Predictions of a model fitted to DFT for materials that may not exist (not first-principles results)

Within ML-r2SCAN+rVV10, PbPdIn2Ba3Se8 (P2_1/c, no. 14) is found to have a shear modulus of 19.1 GPa.

Within ML-DFT (r2SCAN), Ga8Sc3CaSr32 (P-1, no. 2) is found to have a shear modulus of 10.3 GPa.